Values estimated by a neural network.

GaSiY2 (P21/m)
functional: ML-r2SCAN meta-GGA
plasma energy: 3.15 eV

Cd3Cu4Sb3Sr (P1)
functional: ML-r2SCAN meta-GGA
plasma energy: 3.04 eV

BaCa2Mg3 (P4/mmm)
functional: ML-r2SCAN meta-GGA
plasma energy: 4.19 eV

CaScRh2 (P4/mmm)
functional: ML-r2SCAN meta-GGA
plasma energy: 5.83 eV

Al2S3Se3Ti2 (P63/mmc)
functional: ML-r²SCAN+rVV10
plasma energy: 0.99 eV

Fe4Pt5Zn (P4/mmm)
functional: ML-r2SCAN meta-GGA
plasma energy: 6.21 eV

Sc2OsGa (P4/mmm)
functional: ML-r2SCAN meta-GGA
plasma energy: 4.72 eV

Al12La3Zn (P4/mmm)
functional: ML-r2SCAN meta-GGA
plasma energy: 4.34 eV

Au5BaGe (Cmcm)
functional: ML-r²SCAN, from the Fermi surface
average unscreened plasma frequency: 3.92 eV

Hf2Ni3Sn4 (P6/mmm)
functional: ML-r2SCAN meta-GGA
plasma energy: 3.42 eV

CuGa4Rh3 (I4/mmm)
functional: ML-r2SCAN meta-GGA
plasma energy: 4.78 eV

As4BaFe2Pd2Sr (Immm)
functional: ML-r2SCAN meta-GGA
plasma energy: 2.20 eV

Ca3O2Sn (P21)
functional: ML-r2SCAN meta-GGA
plasma energy: 2.32 eV

MoRh12Si10Ta2 (Imm2)
functional: ML-r2SCAN meta-GGA
plasma energy: 2.34 eV

Ba6Ni2Mg (Immm)
functional: ML-r2SCAN meta-GGA
plasma energy: 1.60 eV

CoPt9Zn2 (P4/mmm)
functional: ML-r2SCAN meta-GGA
plasma energy: 4.80 eV

Al2Ga4Se2Te (Pmmm)
functional: ML-r²SCAN+rVV10
plasma energy: 3.50 eV

Ni3O16TiV4 (Pm)
functional: ML-r²SCAN+U
plasma energy: 0.42 eV

AuLa2NiZn (P3)
functional: ML-r2SCAN meta-GGA
plasma energy: 2.83 eV

Al3Co5Si2W6 (C2/m)
functional: ML-r2SCAN meta-GGA
plasma energy: 2.38 eV

Au3Br2Si (Fmmm)
functional: ML-r2SCAN meta-GGA
plasma energy: 2.93 eV

Pd4Sn2Sr3 (C2/m)
functional: ML-r2SCAN meta-GGA
plasma energy: 3.82 eV

CdLa3O14Rh4 (C2)
functional: ML-r2SCAN meta-GGA
plasma energy: 0.72 eV

GaMn2Pt6Si6 (I4/mmm)
functional: ML-r2SCAN meta-GGA
plasma energy: 3.60 eV